Estimates, from a fitted model

# ML-estimated refractive index; ML-estimated bulk modulus [GPa]; ML-estimated enthalpy of formation ΔH_f [eV/atom]
Rb2ZnS2O12H8: 1.50 25.2 -1.50
YW3O8: 2.45 170 -2.51
SrBi2O4: 2.21 26.5 -1.82
Ca0.74Cd0.26CO3: 1.67 81 -2.24
(NH4)2PtBr6: 1.98 14.1 -0.47
K3PtC3N3O5: 1.69 21.1 -1.03
CdCrO5H2: 1.96 42.9 -1.38
indium(III) chloride: 1.77 13.4 -1.40
Pb0.84Cd0.16F2 (space group Fm-3m): 1.76 62 -2.35
Na2CaSe2O8: 1.60 43.8 -1.73
Hf0.82La0.18O1.9: 2.10 183 -3.85
InH3: 2.00 16.4 0.33
NiSI2: 2.96 20.5 -0.21
Na2Cr3Zn2O12: 1.99 47.0 -1.82
Mo3P2O14: 2.07 41.1 -2.10
K4SrP2: 2.67 20.2 -0.58